Calculated results with some random noise added

beta-gallium oxide, Mg–S defect pair (Mg<sub>Ga</sub>–S<sub>O</sub>) | approximate HSE06 hybrid DFT | (-1/+1) CTL below the CBM 2.44 eV
4H-silicon carbide [P6<sub>3</sub>mc, #186], Al–Cl defect pair (Al<sub>Si</sub>–Cl<sub>C</sub>) | approximate HSE06 hybrid DFT | binding energy (Al<sub>Si</sub> (q = -1) + Cl<sub>C</sub> (q = +3) → (Al<sub>Si</sub>-Cl<sub>C</sub>) (q = +2), positive if bound) 2.13 eV
gallium phosphide (GaP), V<sub>Ga</sub>-mediated Be<sub>Ga</sub> diffusion, charge state -4 | approximate HSE06 hybrid DFT (remark: The guest and the vacancy have formal charges of one sign, so they may repel, and be kept together only by the definition) | 3D migration barrier 1.85 eV
m-zirconia, Ge–Ge defect pair (Ge<sub>Zr</sub>–Ge<sub>Zr</sub>) | approximate HSE06 hybrid DFT | binding energy (neutral defects, positive if bound) 0.56 eV
disilicon dinitride oxide (Si<sub>2</sub>N<sub>2</sub>O) [Cmc2<sub>1</sub>, #36], C–vacancy defect pair (C<sub>N</sub>–V<sub>N</sub>) | approximate HSE06 hybrid DFT (remark: C_N–v_N(0) can rearrange into a lower defect; C_N–v_N can rearrange into a lower defect) | acceptor ionization energy (-1/0) 4.54 eV
hafnon (hafnium silicate), Si–vacancy defect pair (Si<sub>Hf</sub>–V<sub>O</sub>) | approximate HSE06 hybrid DFT | binding energy (Si<sub>Hf</sub> (q = 0) + V<sub>O</sub> (q = 0) → (Si<sub>Hf</sub>-V<sub>O</sub>) (q = 0), positive if bound) 0.58 eV
silicon (Si), As–Si defect pair (As<sub>Si</sub>–Si<sub>i</sub>) | approximate HSE06 hybrid DFT | (+1/+3) CTL below the CBM 1.26 eV
IGZO (InGaZnO<sub>4</sub>) [P2/m, #10], Si–F defect pair (Si<sub>Ga</sub>–F<sub>i</sub>), an ordered alloy | approximate HSE06 hybrid DFT (remark: Si_Ga–F_i(0) can rearrange into a lower defect; Si_Ga–F_i can rearrange into a lower defect) | (0/+1) CTL above the VBM 0.98 eV